# ML estimates for materials that may not exist

## CdTlCsTe2Se (Cc, monoclinic)
ML-r2SCAN+rVV10 results
G: 8 GPa

## melt-quenched amorphous silicon-nitrogen-hydrogen (59 at.% Si, 31 at.% N and 10 at.% H, 2.571 g/cm3)
ML-r2SCAN+rVV10 results
remark: a learned potential made the glass
formation energy per atom: -0.4 eV atom⁻¹

## Y4As3Te (Cmmm, orthorhombic)
ML-r²SCAN results
plasma energy ħω_p: 3.6 eV

## BaMg3Se4 (Pmn21, orthorhombic), Li dopant on a Mg site (Li_Mg), at the allowed chemical potentials that minimize its formation energy
ML-r2SCAN+rVV10 with HSE06 band edges results
remark: further charges may be stable
defect formation enthalpy with the Fermi energy at midgap: 0.0 eV

## In4S3 (Pnnm, orthorhombic)
ML-HSE06 results
predicted E_gap: 1.0 eV

## RuNb(1 0 0) (Pm-3m, cubic)
ML-r²SCAN results
work function: 3.9 eV

## Rh2ScSi2 (I4/mmm, tetragonal)
ML-PBEsol results
electron-phonon resistivity at 300 K: 19 micro-ohm cm

## Mn2Zn2Ni2SnGe (P-4m2)
ML-r²SCAN results
incompressibility: 115 GPa

## NiSeO4(1 1 0) (Cmcm, orthorhombic), from the bulk band edges
ML-r2SCAN+U results
ionization potential (IP): 9.8 eV

## Hf2Au/zinc telluride (001) Schottky contact
ML-r²SCAN results
γ_int: 0.6 J/m2

## cubic ScPt3(100) contact to cubic magnesium aluminate (100), fit 2
ML-r2SCAN+rVV10 with HSE06 band edges results
remark: this method failed a lab check
n-SBH: 3.3 eV

## Hf(0001) on TiO2-ended BaTiO3(001) (cubic perovskite structure)
ML-r2SCAN+rVV10 with HSE06 band edges results
n-SBH: -0.1 eV

## Fm-3m YSe(100) on F-43m BAs(110)
ML-r2SCAN+rVV10 with HSE06 band edges results
remark: this method failed a lab check
n-SBH: 1.5 eV

## Ag2PbMgS4 (I-4)
ML-r²SCAN results
high-frequency dielectric constant ε_∞ (r2SCAN): 7.9

## SnBa2BeCl8 (P2/m, monoclinic)
ML-r2SCAN+rVV10 results
electron effective mass m*: 1.5 m₀

## GaMgCa2N(1 1 3) (P4/mmm, tetragonal)
ML-r²SCAN results
work function: 2.9 eV